Estimated by a model fitted to DFT

Crystal & Symmetry & System & Functional & Remark & Result \\
\hline
rutile SnO2 & - & nearest-neighbor pair of Ga substituting for Sn and an As_O substitution & surrogate HSE06 & shallow levels aren't counted & CBM-referenced depth of ε(+5/+4) 2.83 eV \\
monoclinic HfO2 & P21/c & Cu_i defect with the Ti-on-Hf substitution as its nearest neighbour & ML-predicted HSE06 & shallow levels aren't counted & ε(+2/+1) above the valence band maximum 2.39 eV \\
θ-Al2O3 & C2/m & beryllium in place of one aluminum atom paired with a nitrogen atom occupying an oxygen site & estimated HSE06 & shallow levels aren't counted & ε(+3/+2) referenced to the valence band edge 0.42 eV \\
wurtzite AlN & P63mc & Ba_Al-Cl_N pair & ML-HSE06 & - & binding energy with the Fermi level at the conduction band's bottom 0.81 eV \\